| crystal | method | remark | predicted Tauc bandgap Eg [eV] |
|---|---|---|---|
| amorphous Nb65Hf23Ti12 oxide | ML-r2SCAN with HSE06's shift | a learned potential made the glass; this method failed a lab check | 4.20 |
| a-Hf₀.₆₅Mg₀.₂₄Ti₀.₁₁Ox | ML-r2SCAN with HSE06's shift | a learned potential made the glass; this method failed a lab check | 4.43 |
| amorphous Zr87N13 oxide | ML-r2SCAN with HSE06's shift | a learned potential made the glass; this method failed a lab check | 4.38 |
| amorphous Hf55Si34Al11 oxynitride with 20% N | ML-r2SCAN with HSE06's shift | a learned potential made the glass; this method failed a lab check | 4.43 |
| a-Si₀.₄₆Zn₀.₃₇B₀.₁₇Ox | ML-r2SCAN with HSE06's shift | a learned potential made the glass; this method failed a lab check | 4.60 |
| a-In-Zr-O-N (cation ratio In:Zr = 95:5, N/(N+O) = 0.15) | ML-r2SCAN with HSE06's shift | a learned potential made the glass; this method failed a lab check | 1.92 |
| amorphous Si71Te29 oxynitride with 17% N | ML-r2SCAN with HSE06's shift | a learned potential made the glass; this method failed a lab check | 3.73 |
| a-Si₀.₅₂Li₀.₃₂Al₀.₁₆Ox | ML-r2SCAN with HSE06's shift | a learned potential made the glass; this method failed a lab check | 6.64 |
| amorphous Ge17As38Se40S5 | ML-r2SCAN with HSE06's shift | a learned potential made the glass; this method failed a lab check | 1.37 |
| amorphous Hf82Ti11Ir7 oxide | ML-r2SCAN with HSE06's shift | a learned potential made the glass; this method failed a lab check | 4.13 |
| a-Ta₀.₆₇Al₀.₃₃Ox | ML-r2SCAN with HSE06's shift | a learned potential made the glass; this method failed a lab check | 4.81 |
| a-Sn₀.₆Si₀.₁₉Ge₀.₁₅Ga₀.₀₆Ox | ML-r2SCAN with HSE06's shift | a learned potential made the glass; this method failed a lab check | 2.88 |